Task: estimate the ML-DFT (r2SCAN) result for Al3Cd2Ge in P4132.
Answer: shear modulus G 18.5 GPa

Q: What does ML-DFT (r2SCAN) give for rhombohedral Cd3Te2SeO12 in R3?
A: The shear modulus G is 47.6 GPa.

Q: What does ML-HSE06 with spin–orbit coupling give for the gallium phosphide/Ga0.8125Al0.1875As heterojunction, (001) orientation, at the in-plane lattice constant of GaP (remark: this method failed a lab check)?
A: The conduction band lineup (Al0.1875Ga0.8125As measured from GaP) is -0.07 eV.

Q: What does ML-r2SCAN+rVV10 give for the (121) surface of Li2ZnGeS4 in I-4 (from the bulk band edges)?
A: The VBM depth below vacuum is 6.75 eV.

Task: estimate the ML-r2SCAN with HSE06 band edges result for a vacancy on the lead sublattice in rhombohedral Pb2AcPaS6 in R3 (defect formation energy minimized over growth conditions) (remark: further charges may be stable).
Answer: formation energy (EF = Eg/2) 0.43 eV

Task: estimate the ML-DFT (r2SCAN) result for cubic Ni4Cd6Si2H in Fd-3m.
Answer: predicted VBM–CBM gap 0.00 eV

Task: estimate the ML-r2SCAN+rVV10 result for the (11-20) hexagonal ordered RbSe0.5S0.5 surface in P-6m2.
Answer: surface energy σ 0.30 J m⁻²

Task: estimate the ML-DFT (r2SCAN) result for a V2Ga5/silicon(001) Schottky junction, with interfacial Ag.
Answer: interface energy per unit area 1.14 J m⁻²

Task: estimate the ML-HSE06 on a learned potential's paths result for Ca migration by the vacancy mechanism in Ca3Al2As4 in C2/c (charge: 2, path: the easiest).
Answer: migration energy 0.87 eV

Task: estimate the ML model of a dielectric-dependent hybrid with spin–orbit coupling result for the KNb0.75Ta0.25O3/Ba0.5Ca0.5Zr0.25Hf0.75O3 heterojunction, (001) orientation, at the in-plane lattice constant of KNbO3 (remark: this method failed a lab check).
Answer: valence band lineup (KTa0.25Nb0.75O3 measured from Ba0.5Ca0.5Zr0.25Hf0.75O3) 0.35 eV

Q: What does ML-r2SCAN+rVV10 give for amorphous gallium-tantalum-germanium-tellurium (15 at.% Ga, 11 at.% Ta, 13 at.% Ge and 61 at.% Te) (remark: a learned potential made the glass)?
A: The Young's modulus E is 27.8 GPa.

Task: estimate the ML-DFT (r2SCAN) result for Ge16HF31 in P1.
Answer: me* 3.0 m0

Q: What does ML-r2SCAN on a learned potential's paths give for V_{Y} migration in orthorhombic Y3NbO7 in C2221 (ion charge: 3, path: the easiest)?
A: The migration energy is 2.30 eV.

Q: What does ML-DFT (r2SCAN) give for MgTa3BeSb2O12 in C2/c?
A: The predicted VBM–CBM gap is 0.00 eV.

Task: estimate the ML-r2SCAN+rVV10 result for orthorhombic SrCa4Mg2CdSe8 in Cmcm.
Answer: me* 0.40 m0

Q: What does ML-DFT (r2SCAN) give for amorphous S74Al14Ti12 oxide (remark: a learned potential made the glass)?
A: The energy of formation per atom is -2.27 eV atom⁻¹.